ML estimates for real and hypothetical materials:

Mn2BaSi2 (I4/mmm, #139) / ML-r²SCAN / L* value 74
Ca3In2Co5Ni2 (P2) / ML-r²SCAN / real part of the dielectric function at 633 nm -5
Al3AcSi3 (R-3, #148) / ML-r²SCAN / shear wave velocity 3.3 km s⁻¹
Al11Co12P (C2/m, #12) / ML-r²SCAN / mean acoustic wave velocity 5.0 km s⁻¹
Al2OsCa (Pnma, #62) / ML-r²SCAN / C44 62 GPa
CdInAgTe2Se (Cmcm) / ML-HSE / sub-gap reflectivity R 0.23
Ti3HfO8 (P1, #1), 300 K / ML-r²SCAN / phonon thermal diffusivity 1.2 mm²/s
CaScZrNi2 (I-4m2) / ML-r²SCAN / imaginary part of the dielectric constant at a wavelength of 633 nm 16
VGeTe5 (Pnma, #62) / ML-r2SCAN+rVV10 / estimated band gap including spin-orbit coupling 0.0 eV
Pd3MgLa2P4 (P-4m2, #115) / ML-r²SCAN / ε2 at 2 eV excluding the intraband (Drude) term 12
Pt3SmGe (P4mm, #99) / ML-r²SCAN / ε2 at 0.5 eV excluding the intraband (Drude) term 30
Pd4Cu4Zn2Ba (P-31m, #162) / ML-r²SCAN / phonon zero-point energy EZP 25 meV atom⁻¹
Zn0.125Cd0.875S0.1875Se0.8125/Al0.1875Ga0.8125As0.75Sb0.25 heterostructure, strained to AlSb (001) / ML-HSE06 + spin-orbit coupling / estimated bandgap of the first layer 1.4 eV
RhPt3Zn (Cmcm) / ML-r²SCAN / absorptive part ε2 of the interband dielectric function averaged from 800 to 2500 nm 71
SnP2O4 (P42/mbc, #135) / ML-r²SCAN / estimated hydrostatic deformation potential of the gap (dE_g/dlnV) 2.6 eV
Pu5TeS4 (R-3m) / ML-r2SCAN+rVV10 / cohesive energy of the solid 5.3 eV per atom
CaTlBrCl4 (Pnma, #62) / ML-HSEsol, of the electrons alone, at long wavelengths / refractive index 1.8
TiZr2Se3O3 (P3, #143), 300 K / ML-r²SCAN / phononic part of the thermal conductivity 6 W/(m·K)
Fe5GaV2 (P4/mmm) / ML-r²SCAN / cohesive energy of the solid 4.5 eV per atom
Zn2PtMg (I-4m2, #119) / ML-r²SCAN / volume-specific absorption cross-section σ_abs/V of a small sphere in H₂O (400–700 nm) 15 μm²/μm³
Zn3Rh4Nb2 (C2/m, #12) / ML-r²SCAN / ωp,max 4.5 eV
Ba8Ga2Cr (C2/m, #12) / ML-r²SCAN / interconnect figure of merit ρλ 70 ×10⁻¹⁶ Ω m²
SnSc4Sb (R3, #146) / ML-r²SCAN / bulk modulus of elasticity 72 GPa
Ge4Se3S (Imm2, #44) / ML-HSE / estimated smallest direct gap including spin–orbit coupling (SOC) 1.0 eV